Formula	Space group	Case	Theory	Remark	Result
ZrCo8In3	R3m	-	ML-DFT-r2SCAN	-	compression modulus 144 GPa
MgAu₆Ge	No. 139	-	ML-DFT (LDA)	-	formation energy per atom -0.15 eV per atom
Ba2YInI6	Cmcm	-	ML-r2SCAN and r2SCAN+rVV10	-	high-frequency relative permittivity 4.61
a-SiO₂–Sc₂O₃ (78.8 mol% SiO₂, 21.2 mol% Sc₂O₃)	-	-	an ML model of a learned potential	-	density 2.65 g/cm3
AlAgMo₃WS₁₀	No. 2	S monovacancy (V_{S})	ML-r2SCAN+rVV10 with HSE06 band edges	further charges may be stable	acceptor ionization energy (−1/0) 0.97 eV
LaAl₀.₇₅Lu₀.₂₅O₃/Ba₀.₅Pb₀.₅TiO₃ heterojunction, strained to KTa₀.₅Nb₀.₅O₃ (001)	-	-	an ML model of a dielectric-dependent hybrid + SOC	this method failed a lab check	valence band discontinuity ΔEv (positive if higher in LaAl₀.₇₅Lu₀.₂₅O₃) -0.62 eV
La2CuInS5	Cmc21	Cu vacancy, in the growth that favours it most	ML-r2SCAN+rVV10 with HSE06 band edges	further charges may be stable	ΔHf (EF = E_VBM + Eg/2) 0.32 eV
C2/m NbTe2(20-1) on Fm-3m SrO(100)	-	-	ML-r2SCAN+rVV10	this method failed a lab check	ideal work of separation (W_sep) 0.42 J/m^2
ScPO₄ (100) covered by Co (0001)	-	-	ML-r2SCAN+rVV10 with HSE06 band edges	-	electron Schottky barrier 2.21 eV
Cu₃PSe₂S₂	No. 5	neutral P monovacancy (V_{P}), P-rich	ML-r2SCAN+rVV10	-	E_form 2.33 eV
α-dibismuth trimolybdenum dodecaoxide	-	Mn-for-Mo substitution (Mn_{Mo})	ML-DFT-HSE06	further charges may be stable	charge-state transition level (0/+1) referenced to the VBM 0.73 eV
amorphous Te72H20C8 at 2.323 g/cm³	-	-	ML-r2SCAN+rVV10	a learned potential made the glass	energy of formation from the elements 0.21 eV per atom